Estimated by a model fitted to DFT

crystal	method	remark	work of separation [J/m2]
orthorhombic BaB2Se6 (001) covered by rock-salt TbAs (100)	surrogate r2SCAN+rVV10	this method failed a lab check: work of separation	0.42
chalcopyrite ZnSnSb2 (100) covered by cubic LaMg2 (100)	surrogate r2SCAN+rVV10	this method failed a lab check: work of separation	2.17
P63/mmc WB2(0001) on P63/mmc WSe2(0001)	surrogate r2SCAN+rVV10	this method failed a lab check: work of separation	1.12
Pbcm PbO(100) on R-3c IrF3(0001)	surrogate r2SCAN+rVV10	-	1.06
P6/mmm VB2(10-11) on Fm-3m Ir(100)	surrogate r2SCAN+rVV10	-	5.07
Pt(111) on TaN(11−20) (ε-TaN structure)	surrogate r2SCAN+rVV10	this method has passed no lab check, and failed one on pairs that react	2.22
tetragonal Zr3Te (100) covered by rhombohedral LiPb (10-11)	surrogate r2SCAN+rVV10	-	1.79
orthorhombic PtGeSe (100) covered by rutile IrO2 (110)	surrogate r2SCAN+rVV10	this method failed a lab check: work of separation	2.26
P-3m1 ZrTe2(0001) on P4/nmm LaOF(101)	surrogate r2SCAN+rVV10	this method failed a lab check: work of separation	0.41
Al (111) bonded to zircon-type HfSiO4 (101)	surrogate r2SCAN+rVV10	this method failed a lab check: a work of adhesion's change between two substrates	1.24
Pd (111) bonded to MnP-type NiGe (210)	surrogate r2SCAN+rVV10	this method has passed no lab check, and failed one on pairs that react	3.4
palmierite-type Sr3V2O8 (0001) covered by monoclinic NbTe2 (20-1)	surrogate r2SCAN+rVV10	this method failed a lab check: work of separation	0.38
I41/a CaZnF4(101) on I-42d ZnCN2(110)	surrogate r2SCAN+rVV10	-	0.98
bcc Ta (110) covered by orthorhombic PtSi (011)	surrogate r2SCAN+rVV10	-	3.94
Rh (111) bonded to zircon-type YVO4 (100)	surrogate r2SCAN+rVV10	this method failed a lab check: a work of adhesion's change between two substrates	1.11
β′-TaRu (101) covered by cubic YH2 (110)	surrogate r2SCAN+rVV10	-	2.31